Surrogate-model predictions

Compound, Functional, Remark, Work of separation [J/m2]
Fm-3m ThN(100) on P-3m1 Co2AlSi2(01-11), estimated r2SCAN+rVV10, -, 2.3
Fd-3m YRh2(100) on Pnma BiCuS2(100), estimated r2SCAN+rVV10, this method failed a lab check: work of separation, 2.33
P63/mmc Be(0001) deposited on Cmcm TiSi2(010), estimated r2SCAN+rVV10, -, 3.16
I4/mcm Mo2B(001) deposited on Pa-3 PtP2(100), estimated r2SCAN+rVV10, this method failed a lab check: work of separation, 4.31